Estimates for ideal, clean interfaces

Compound, Theory, Remark, Work of separation [J/m²]
P63/mmc Cd(10-10) on R-3m Y2C(10-14), ML-predicted r2SCAN+rVV10, -, 1.84
YGe (001) (Cmcm) deposited on GaGeTe (0001) (R-3m), ML-predicted r2SCAN+rVV10, this method failed a lab check: work of separation, 0.56
MoB (112) with a Ni (111) overlayer, ML-predicted r2SCAN+rVV10, "this method has passed no lab check, and failed one on pairs that react", 4.46
TiRe (100) (Pm-3m) deposited on FePt (101) (P4/mmm), ML-predicted r2SCAN+rVV10, -, 4.37
Cmce Ga(111) on P63/mmc Ti2GaN(0001), ML-predicted r2SCAN+rVV10, -, 3.95
Fm-3m PbS(110) on P63/mmc MoSe2(0001), ML-predicted r2SCAN+rVV10, -, 0.41
ZnSnF6 (01-12) (R-3) deposited on RbAgO (110) (I4/mmm), ML-predicted r2SCAN+rVV10, -, 0.56
W(110) on Sn-ended CaSnO3(010) (orthorhombic perovskite structure), ML-predicted r2SCAN+rVV10, this method failed a lab check: a work of adhesion's change between two substrates, 3.15
P63/mmc PdTe(0001) on Pbca ZnAs(001), ML-predicted r2SCAN+rVV10, this method failed a lab check: work of separation, 1.39
BaGeO3 (001) (P2_12_12_1) deposited on Mg2PN3 (100) (Cmc2_1), ML-predicted r2SCAN+rVV10, -, 1.15
NaTaO3 (010) with a Sc (0001) overlayer, ML-predicted r2SCAN+rVV10, this method failed a lab check: a work of adhesion's change between two substrates, 1.32
Ti2InN (0001) (P6_3/mmc) deposited on Ir (110) (Fm-3m), ML-predicted r2SCAN+rVV10, -, 6.57
NbSe2 (0001) (P6_3/mmc) deposited on CaTi2O4 (001) (Cmcm), ML-predicted r2SCAN+rVV10, -, 1.83
Pa (101) (I4/mmm) deposited on As (0001) (R-3m), ML-predicted r2SCAN+rVV10, -, 2.63
P63/mmc Be(10-11) on P4/mbm Nb3Si2(100), ML-predicted r2SCAN+rVV10, -, 3.51
LuPd (110) (Pm-3m) deposited on YSi2 (10-10) (P6/mmm), ML-predicted r2SCAN+rVV10, -, 2.28
MoC (10−11) with an Ag (001) overlayer, ML-predicted r2SCAN+rVV10, "this method has passed no lab check, and failed one on pairs that react", 2.35
PbO (001) with an Al3Sc (111) overlayer, ML-predicted r2SCAN+rVV10, this method failed a lab check: a work of adhesion's change between two substrates, 0.52
Pnma Pd3B(001) on Fm-3m K2S(110), ML-predicted r2SCAN+rVV10, this method failed a lab check: work of separation, 1.18
SrO2 (001) (I4/mmm) deposited on PrOI (001) (P4/nmm), ML-predicted r2SCAN+rVV10, -, 0.19
MgB-terminated MgB2 (10−14) with an Au (001) overlayer, ML-predicted r2SCAN+rVV10, "this method has passed no lab check, and failed one on pairs that react", 2.65
Pnnm PtGe2(110) on Fdd2 Y3Ge5(001), ML-predicted r2SCAN+rVV10, -, 1.74
Fm-3m TaC(100) on Pmmn Cu3Sn(001), ML-predicted r2SCAN+rVV10, -, 1.62
NbIr3 (110) (Pm-3m) deposited on Ba2ZnAs2 (010) (Ibam), ML-predicted r2SCAN+rVV10, this method failed a lab check: work of separation, 2.16